# Approximate values from a learned model for materials that may not exist (not simulated directly)

compound; symmetry; method; E_vac − EF [eV]
(10-10)-oriented CsRu3Te3 surface; P6_3/m, #176; ML-r2SCAN+rVV10; 2.81